Properties predicted by machine learning for known or invented materials (not simulated directly):

[ML-r2SCAN+rVV10 with HSE06 band edges] MnTiO3 (01-12) (R-3)/Ba3SiO5 (110) (I4/mcm) interface: conduction offset (film less substrate) = -1.17 eV
[ML-r2SCAN+rVV10 with HSE06 band edges] Fm-3m Cs2GeF6(111) on C2/c GdNbO4(110) (remark: 4f levels left out): conduction offset (film less substrate) = -0.22 eV
[ML-r2SCAN+rVV10 with HSE06 band edges] RbLuO2 (0001) (R-3m)/MgO (100) (Fm-3m) interface: conduction offset (film less substrate) = 2.74 eV
[ML-r2SCAN+rVV10 with HSE06 band edges] Fm-3m K2O(111) on R-3m MgAl2Se4(0001): conduction offset (film less substrate) = 2.49 eV
[ML-r2SCAN+rVV10 with HSE06 band edges] SrZrO3 (100) (Pm-3m)/AlNbO4 (001) (C2/m) interface: conduction offset (film less substrate) = 0.68 eV
[ML-r2SCAN+rVV10 with HSE06 band edges] R-3m Ca2Pt3O8(0001) on I-43d Sc4C3(100): conduction offset (film less substrate) = 0.00 eV
[ML-r2SCAN+rVV10 with HSE06 band edges] AlGaN2 (010) (Pmc2_1) [wurtzite (10-10)]/Ge (111) (Fd-3m) interface: conduction offset (film less substrate) = 1.23 eV
[ML-r2SCAN+rVV10 with HSE06 band edges] Na2PtO2 (001) (Immm)/K3Sb (0001) (P6_3/mmc) interface: conduction offset (film less substrate) = 1.44 eV
[ML-r2SCAN+rVV10 with HSE06 band edges] Si3Ge (110) (P-4m2) [diamond structure (100)]/AlP (100) (F-43m) interface: conduction offset (film less substrate) = -0.30 eV
[ML-r2SCAN+rVV10 with HSE06 band edges] CdSe (100) (F-43m)/Cu3NbSe4 (100) (P-43m) interface: conduction offset (film less substrate) = -0.32 eV
[ML-r2SCAN+rVV10 with HSE06 band edges] Si (111) (Fd-3m)/MgO2H2 (0001) (P-3m1) interface, fit 2: conduction offset (film less substrate) = -4.78 eV
[ML-r2SCAN+rVV10 with HSE06 band edges] Ga2O3 (0001) (R-3c)/HfS3 (001) (P2_1/m) interface: conduction offset (film less substrate) = 2.42 eV
[ML-r2SCAN+rVV10 with HSE06 band edges] ZnAs (010) (Pbca)/MoO3 (100) (Pnma) interface: conduction offset (film less substrate) = 0.60 eV
[ML-r2SCAN+rVV10 with HSE06 band edges] SnF4 (001) (I4/mmm)/GaAs (110) (F-43m) interface: conduction offset (film less substrate) = -1.20 eV
[ML-r2SCAN+rVV10 with HSE06 band edges] La2O2Te (102) (I4/mmm)/BaTiO3 (100) (P4mm) interface: conduction offset (film less substrate) = 1.73 eV
[ML-r2SCAN+rVV10 with HSE06 band edges] HgCdTe2 (001) (P-4m2) [zincblende (100)]/Ge (111) (Fd-3m) interface: conduction offset (film less substrate) = -0.82 eV
[ML-r2SCAN+rVV10 with HSE06 band edges] P3121 Te(10-10) on P42/nmc ZrO2(100): conduction offset (film less substrate) = -2.71 eV
[ML-r2SCAN+rVV10 with HSE06 band edges] Rb2HgO2 (001) (I4/mmm)/Rb2PtC2 (11-20) (P-3m1) interface: conduction offset (film less substrate) = 0.22 eV
[ML-r2SCAN+rVV10 with HSE06 band edges] Fm-3m KCl(110) on P63/m Ba4Ta2O9(10-10): conduction offset (film less substrate) = -0.40 eV
[ML-r2SCAN+rVV10 with HSE06 band edges] I-42d CuInSe2(101) on P-1 HfZrO4(001) [baddeleyite (001)]: conduction offset (film less substrate) = -1.69 eV
[ML-r2SCAN+rVV10 with HSE06 band edges] Bi2O3 (10-1) (P2_1/c)/WSe2 (0001) (P6_3/mmc) interface: conduction offset (film less substrate) = 1.22 eV
[ML-r2SCAN+rVV10 with HSE06 band edges] Lu2O3 (110) (Ia-3)/BaF2 (111) (Fm-3m) interface, fit 3: conduction offset (film less substrate) = -0.15 eV
[ML-r2SCAN+rVV10 with HSE06 band edges] TiO2 (110) (P4_2/mnm)/AlGa3N4 (010) (Cm) [wurtzite (11-20)] interface: conduction offset (film less substrate) = -1.35 eV
[ML-r2SCAN+rVV10 with HSE06 band edges] GeO2 (10-10) (P3_121)/Ca4As2O (001) (I4/mmm) interface: conduction offset (film less substrate) = -0.28 eV